TiN(001) coating on Ta3N5(011) by ML-r2SCAN+rVV10 with HSE06 band edges → electron barrier 0.0 eV